## CsGdSeS in P63mc, #186
ML-r2SCAN+rVV10 results
effective mass (holes): 1.21 m₀